# Output of a DFT surrogate for possibly hypothetical materials

amorphous Si52Pd48 oxide | an ML model of a learned potential | ρ$_{mass}$: 3.12 g/cm3
amorphous Ti$_{0.6}$Dy$_{0.4}$O$_{1.8}$/1L WS$_2$ interface | ML-r2SCAN with hybrid band edges (remark: a learned potential made the glass; this method failed a lab check; 4f levels left out) | conduction band offset ΔE$_c$ (positive if lower in WS$_2$): 1.21 eV
Mg$_7$Sn$_{15}$PBr$_{43}$ (space group #217) | ML-r2SCAN+rVV10 | effective mass (holes): 5.1 mₑ
amorphous Sn62La28In10 oxide | ML-r2SCAN+rVV10 (remark: a learned potential made the glass) | modulus of elasticity in tension: 106 GPa